Surrogate-model predictions

With ML-predicted r2SCAN+rVV10, we obtain for Cr₃C₂(001) [Pnma] on a Cr₅B₃(101) [I4/mcm] substrate a work of separation per unit area of 5.7 J/m^2.
With ML-predicted r2SCAN+rVV10, we obtain for YSi₂(101̄1) [P6/mmm] on a Sr(101̄0) [P6₃/mmc] substrate a work of separation per unit area of 1.4 J/m^2.
With ML-predicted r2SCAN+rVV10, we obtain for CrB(111) [Cmcm] on a TaGe₂(101̄0) [P6₂22] substrate a work of separation per unit area of 3.7 J/m^2.
Calculations on Re(0001) on MoO2(100) (tugarinovite structure) with ML-predicted r2SCAN+rVV10 (remark: this method has passed no lab check, and failed one on pairs that react) yield an interface separation energy of 2.1 J/m^2.
Calculations on Ti₈C₅(011̄2) [R3̄m] on an Au(100) [Fm3̄m] substrate with ML-predicted r2SCAN+rVV10 yield a work of separation per unit area of 2.8 J/m^2.
Calculations on Ti₂O(0001) [P3̄m1] on a Ru(101̄1) [P6₃/mmc] substrate with ML-predicted r2SCAN+rVV10 yield a work of separation per unit area of 6.5 J/m^2.
Calculations on FeRh(110) [Pm3̄m] on a MgO₂H₂(0001) [P3̄m1] substrate with ML-predicted r2SCAN+rVV10 (remark: this method failed a lab check: work of separation) yield a work of separation per unit area of 0.3 J/m^2.
With ML-predicted r2SCAN+rVV10, we obtain for Ag(111) on In₂O₃(011̄2) (corundum structure) (remark: this method failed a lab check: a work of adhesion's change between two substrates) an interface separation energy of 1.3 J/m^2.
Calculations on P63/mmc PdTe(10-11) on I4/mmm Mn2Au(001) with ML-predicted r2SCAN+rVV10 yield a work of separation per unit area of 2.4 J/m^2.
Calculations on Pt(111) [Fm3̄m] on a Ba₃W₂O₉(112̄0) [R3̄c] substrate with ML-predicted r2SCAN+rVV10 (remark: this method failed a lab check: work of separation) yield a work of separation per unit area of 0.8 J/m^2.
With ML-predicted r2SCAN+rVV10, we obtain for Pm-3n V3Sn(100) on R-3m NaLuS2(10-14) (remark: this method failed a lab check: work of separation) a work of separation per unit area of 1.2 J/m^2.
Calculations on F-43m DyNiSb(110) on Pnma GeS(100) with ML-predicted r2SCAN+rVV10 yield a work of separation per unit area of 1.1 J/m^2.
Calculations on MoP(0001) [P6̄m2] on a TaSi₂(0001) [P6₄22] substrate with ML-predicted r2SCAN+rVV10 yield a work of separation per unit area of 5.2 J/m^2.
Calculations on Pm-3m ScPt(110) on P63/mmc BaAgSb(11-20) with ML-predicted r2SCAN+rVV10 (remark: this method failed a lab check: work of separation) yield a work of separation per unit area of 1.4 J/m^2.
With ML-predicted r2SCAN+rVV10, we obtain for AgMg(110) on PtSi(210) (MnP type) (remark: this method has passed no lab check, and failed one on pairs that react) an interface separation energy of 2.1 J/m^2.
With ML-predicted r2SCAN+rVV10, we obtain for TmIn₃(110) [Pm3̄m] on a SnO₂(100) [P4₂/mnm] substrate (remark: this method failed a lab check: work of separation) a work of separation per unit area of 2.3 J/m^2.
Calculations on SrMg(100) [Pm3̄m] on a RbN₃(001) [I4/mcm] substrate with ML-predicted r2SCAN+rVV10 (remark: this method failed a lab check: work of separation) yield a work of separation per unit area of 0.7 J/m^2.
With ML-predicted r2SCAN+rVV10, we obtain for Fm-3m MgO(100) on Pm-3m K3AuO(110) a work of separation per unit area of 0.6 J/m^2.
With ML-predicted r2SCAN+rVV10, we obtain for Ir(001) on Sc₂Si₂O₇(110) (thortveitite type) (remark: this method failed a lab check: a work of adhesion's change between two substrates) an interface separation energy of 1.2 J/m^2.
With ML-predicted r2SCAN+rVV10, we obtain for CrO₂(110) [P4₂/mnm] on a TiO₂(100) [P4₂/mnm] substrate (remark: this method failed a lab check: work of separation) a work of separation per unit area of 0.7 J/m^2.
With ML-predicted r2SCAN+rVV10, we obtain for MnIr(112) [P4/mmm] on an YScO₃(110) [Pnma] substrate (remark: this method failed a lab check: work of separation) a work of separation per unit area of 1.7 J/m^2.
Calculations on Pnma Ni3B(001) on Pm-3n V3Sb(100) with ML-predicted r2SCAN+rVV10 yield a work of separation per unit area of 4.7 J/m^2.
Calculations on Mg₄Nb₂O₉(0001) [P3̄c1] on a SiO₂(101) [I4̄2d] substrate with ML-predicted r2SCAN+rVV10 yield a work of separation per unit area of 1.3 J/m^2.
With ML-predicted r2SCAN+rVV10, we obtain for NbSi₂(101̄0) [P6₂22] on a DyCl₃(010) [Cmcm] substrate (remark: this method failed a lab check: work of separation) a work of separation per unit area of 0.8 J/m^2.
Calculations on Sr(111) on YB₆(111) (calcium hexaboride type) with ML-predicted r2SCAN+rVV10 (remark: this method has passed no lab check, and failed one on pairs that react) yield an interface separation energy of 1.3 J/m^2.
Calculations on MgPd(110) [Pm3̄m] on a Cu₂SnTe₃(121) [Imm2] substrate with ML-predicted r2SCAN+rVV10 yield a work of separation per unit area of 1.4 J/m^2.
With ML-predicted r2SCAN+rVV10, we obtain for NbC(100) [Fm3̄m] on a Ti₂O(011̄1) [P3̄m1] substrate a work of separation per unit area of 2.9 J/m^2.
With ML-predicted r2SCAN+rVV10, we obtain for Pb(111) on Al₂O₃(0001) (corundum structure) (remark: this method failed a lab check: a work of adhesion's change between two substrates) an interface separation energy of 0.6 J/m^2.
With ML-predicted r2SCAN+rVV10, we obtain for Ti₆O(0001) [P3̄1c] on an YCo₅(112̄1) [P6/mmm] substrate a work of separation per unit area of 4.5 J/m^2.
With ML-predicted r2SCAN+rVV10, we obtain for Os(101̄1) [P6₃/mmc] on a KI(100) [Fm3̄m] substrate (remark: this method failed a lab check: work of separation) a work of separation per unit area of 0.8 J/m^2.
Calculations on Pnma Ni2Ge(101) on P21/m Ir4Si5(001) with ML-predicted r2SCAN+rVV10 yield a work of separation per unit area of 3.6 J/m^2.
Calculations on Fd-3m LiZn(100) on Imma BaAg2(121) with ML-predicted r2SCAN+rVV10 yield a work of separation per unit area of 1.3 J/m^2.